According to ML-DFT-r2SCAN, Re2Be3MnO11 (P21) has a largest clamped film e31f of 0.4 C/m².

According to ML-DFT-r2SCAN, Nb3Bi7O18 (P1) has a largest clamped film e31f of 1.7 C/m².

At the ML-r²SCAN+rVV10 and r²SCAN level, Y5AgS8 (P-42m) shows a largest clamped film e31f of 0.5 C/m².

At the ML-PBEsol+U level, IrSnCrO6 (P42nm) shows a largest clamped film e31f of 0.29 C/m².

At the ML-DFT-r2SCAN level, CdNa2GeSe4 (I-42m) shows a largest clamped film e31f of 0.7 C/m².

According to ML-r²SCAN+rVV10 and r²SCAN, SrAg2HfS4 (Pm) has a largest clamped film e31f of 0.8 C/m².

At the ML-DFT-r2SCAN level, CdMgGe2As4 (I-4) shows a largest clamped film e31f of 0.10 C/m².

At the ML-DFT-r2SCAN level, Ga3Zn3Al2As7 (P-43m) shows a largest clamped film e31f of 0.18 C/m².

At the ML-DFT-r2SCAN level, Ho4Na5Si4Se16F (I-4) shows a largest clamped film e31f of 0.5 C/m².

At the ML-DFT-r2SCAN level, HfTiO4 (P1) shows a largest clamped film e31f of 1.4 C/m².

At the ML-r²SCAN+U and HSE06 level, HfAlCrO5 (Cmc21) shows a largest clamped film e31f of 0.5 C/m².

At the ML-DFT-r2SCAN level, CdSbCl5 (Cc) shows a largest clamped film e31f of 0.27 C/m².

At the ML-r²SCAN+rVV10 and r²SCAN level, C4H6FP3Zn (I-42d) shows a largest clamped film e31f of 0.08 C/m².

At the ML-DFT-r2SCAN level, ZnCaSrAs2 (Cmc21) shows a largest clamped film e31f of 1.2 C/m².

According to ML-DFT-r2SCAN, CdCu2SiSe4 (Pmn21) has a largest clamped film e31f of 0.21 C/m².

At the ML-r²SCAN+rVV10 and r²SCAN level, ordered AlSb0.5P0.5 (I-42d) shows a largest clamped film e31f of 0.05 C/m².